## AlBa₃AsS₂O₅ (P1)
ML-r2SCAN+rVV10 results
valence-band hole effective mass: 3.19 mₑ

## a-Si₂₀Sb₁₀Se₇₀ (at.%)
an ML model of a learned potential results
density ρ: 3.77 g/cm³

## LaPtMg₅ intermetallic (P4/mmm), (001) facet
ML-r2SCAN+rVV10 results
γ_surf: 0.96 J m-2

## LaYRhPt intermetallic (Amm2)
ML-r2SCAN results
estimated VBM–CBM gap: 0.00 eV